Estimates from a network trained on simulations for real and hypothetical materials (not calculations).

Task: estimate the ML-r2SCAN+rVV10 result for (Hf₆H₁₀Fe₂)Br₂ (P1̄).
Answer: energy of formation -0.52 eV per atom

Q: What does ML-r²SCAN give for AgAlPa4S8 (F-43m)?
A: The energy of formation is -1.55 eV per atom.